Estimated by a model fitted to DFT

monoclinic HfO2 (P21/c), complex of Br substituting for O and a Zr atom occupying a Hf site
functional: surrogate HSE06
reaction energy gain for Br_O(0) + Zr_Hf(0) → Br_O–Zr_Hf(0): 0.32 eV

3C-SiC, Pd_Si substitution beside germanium replacing a silicon atom
functional: estimated HSE06
neutral binding energy: -0.06 eV